Estimates for ideal, clean interfaces

estimated r²SCAN+rVV10 predicts that the NiS(02-21)/LaInO<sub>3</sub>(001) interface (remark: this method failed a lab check: work of separation) has a work per unit area to separate the interface into two free surfaces of 1.19 J m-2.
estimated r²SCAN+rVV10 gives the TaGe<sub>2</sub>(0001)/TiSb<sub>2</sub>(110) interface a work per unit area to separate the interface into two free surfaces of 2.24 J m-2.
estimated r²SCAN+rVV10 gives the Mo<sub>5</sub>Si<sub>3</sub>(110)/V<sub>5</sub>Si<sub>3</sub>(110) interface a work per unit area to separate the interface into two free surfaces of 5.93 J m-2.
estimated r²SCAN+rVV10 gives the NiSb(10-11)/hexagonal YSi<sub>2</sub>(10-10) interface a work per unit area to separate the interface into two free surfaces of 2.63 J m-2.
estimated r²SCAN+rVV10 predicts that the Co<sub>2</sub>MnSn(111)/ErMg(110) interface has a work per unit area to separate the interface into two free surfaces of 3.64 J m-2.
estimated r²SCAN+rVV10 gives the TaRu(101)/Zn<sub>2</sub>PN<sub>3</sub>(100) interface (remark: this method failed a lab check: work of separation) a work per unit area to separate the interface into two free surfaces of 2.61 J m-2.
estimated r²SCAN+rVV10 gives the PbSe(100)/Ba<sub>3</sub>In<sub>2</sub>O<sub>6</sub>(001) interface a work per unit area to separate the interface into two free surfaces of 1.08 J m-2.
estimated r²SCAN+rVV10 predicts that the TaSe<sub>3</sub>(10-2)/Zr<sub>5</sub>Te<sub>6</sub>(11-20) interface has a work per unit area to separate the interface into two free surfaces of 1.19 J m-2.
estimated r²SCAN+rVV10 predicts that the Hf<sub>2</sub>S(0001)/NaTmS<sub>2</sub>(10-14) interface (remark: this method failed a lab check: work of separation) has a work per unit area to separate the interface into two free surfaces of 2.02 J m-2.
estimated r²SCAN+rVV10 predicts that Fm-3m LaBi(100) on Pnma NiGe(001) has a work per unit area to separate the interface into two free surfaces of 1.34 J m-2.
estimated r²SCAN+rVV10 predicts that the Ag(110)/HoTl(100) interface has a work per unit area to separate the interface into two free surfaces of 2.48 J m-2.
estimated r²SCAN+rVV10 predicts that CuAu(101) on a Ti<sub>2</sub>N(111) substrate (remark: this method has passed no lab check, and failed one on pairs that react) has a reversible work per unit area to separate the interface into two free surfaces of 2.6 J m-2.
estimated r²SCAN+rVV10 gives the LuRh<sub>2</sub>(110)/ZrS<sub>3</sub>(001) interface (remark: this method failed a lab check: work of separation) a work per unit area to separate the interface into two free surfaces of 2.09 J m-2.
estimated r²SCAN+rVV10 predicts that Pm-3m LaCd(110) on Pm-3m SrTl(110) has a work per unit area to separate the interface into two free surfaces of 1.65 J m-2.
estimated r²SCAN+rVV10 gives Fm-3m Th(100) on Cmc21 WP2(010) a work per unit area to separate the interface into two free surfaces of 3.05 J m-2.
estimated r²SCAN+rVV10 gives R-3m Ti5Al2C3(0001) on F-43m BeTe(111)A (remark: this method failed a lab check: work of separation) a work per unit area to separate the interface into two free surfaces of 2.6 J m-2.